formula & space group & theory & cohesive energy [eV/atom] \\
\hline
hexagonal V64OMg31C32 & #187 & ML-r²SCAN & 5.03 \\
Sc2ZrS3 & P-3m1 & ML-r2SCAN+rVV10 & 5.98 \\
monoclinic ZnBeGe2N4 & #7 & ML-r²SCAN & 4.53 \\
orthorhombic S10H8N6F2Zn & #64 & ML-r2SCAN+rVV10 & 3.44 \\
rhombohedral Sn3CrO6 & #148 & ML-r²SCAN & 4.76 \\
cubic Cs3Na8Tl4Hg9F36 & #204 & ML-r²SCAN & 3.14 \\
hexagonal RbHg(SiO3)F & #188 & ML-r²SCAN & 4.35 \\
HfTi4C5 & P-3m1 & ML-r²SCAN & 7.31 \\